Learned estimates of DFT results for possibly hypothetical materials (not simulated directly)

When P4/mmm MnIr(110) on Fdd2 Ba3P4(010) is calculated with ML-r2SCAN+rVV10 with HSE06 band edges (remark: this method failed a lab check), the electron barrier height is 0.47 eV.